{"formula": "K3AlP2", "sg": "P-1", "case": "Si_Al center", "xc": "ML-r2SCAN+rVV10 with HSE06 band edges", "remark": "further charges may be stable", "trap level Et − Ev (+1/0) [eV]": 1.39}
{"formula": "Ca2ScTaO6", "sg": "Fm-3m", "case": "O vacancy", "xc": "ML-r2SCAN with HSE06 band edges", "remark": "further charges may be stable", "trap level Et − Ev (+1/0) [eV]": 4.30}